MgNi2 (P63/mmc) | ML-r2SCAN meta-GGA | B/G 2.09
monoclinic La<sub>4</sub>Tl<sub>3</sub>In<sub>3</sub>Sb<sub>6</sub> (Pm) | ML-r2SCAN meta-GGA | ε″ (interband, 5 eV) 7.17
triclinic SrAgTeBr (P1) | ML-r2SCAN+SOC | spin splitting Δ<sub>CB</sub> 0.1 meV
TbFe2B2C (I4/mmm) | ML-r2SCAN meta-GGA | stiffness matrix element C<sub>44</sub> 70.0 GPa